Rough figures, taken from calculations and perturbed at random

HfO2 [Pca21], Mg on Hf's site next to Ta on Hf's site
functional: approximate HSE06
remark: some electrons of Mg_Hf–Ta_Hf(-5) may be the host's own; Mg_Hf–Ta_Hf(-5) may not be converged; some electrons of Ta_Hf(-3) may be the host's own
pair binding energy (Mg_Hf(-2) + Ta_Hf(-3) → Mg_Hf–Ta_Hf(-5)): -0.63 eV

monoclinic ZrO2, C on O's site next to interstitial F
functional: approximate HSE06
remark: C_O–F_i(-1) can rearrange into a lower defect; the host may rearrange around C_O–F_i(-1); C_O–F_i can rearrange into a lower defect; F_i can rearrange into a lower defect
defect-pair binding energy for C_O(0) + F_i(-1) → C_O–F_i(-1): 2.03 eV

rhombohedral LaAlO3, Sr substituting for La and the Mg_Al substitutional defect side by side
functional: approximate HSE06
binding energy (positive if they attract) (between neutral defects): 0.44 eV

3C-SiC [F-43m], V_Si defect paired with P at a site normally held by Si at nearest-neighbour distance
functional: approximate HSE06
remark: P_Si–v_Si(+1) can rearrange into a lower defect; P_Si–v_Si can rearrange into a lower defect; v_Si can rearrange into a lower defect
energy gain upon P_Si(+1) + v_Si(0) → P_Si–v_Si(+1): -0.02 eV

bulk 2H-WSe2, nearest-neighbour configuration of the H_i defect and a vacant W site
functional: approximate HSE06
energy released by the reaction v_W(-2) + H_i(+1) → v_W–H_i(-1): 1.28 eV

zinc-blende InP [F-43m], nearest-neighbor pair of beryllium at an indium site and beryllium replacing an indium atom
functional: approximate HSE06
remark: the host may rearrange around Be_In–Be_In(0)
binding energy for all-neutral constituents: 0.46 eV

w-AlN, B occupying one Al site and a single Li atom replacing Al on neighbouring sites
functional: approximate HSE06
energy released by the reaction B_Al(0) + Li_Al(0) → B_Al–Li_Al(0): 0.92 eV

β-Ga2O3, Cl on O's site next to Ti on Ga's site
functional: approximate HSE06
binding energy with pair and constituents neutral: 0.54 eV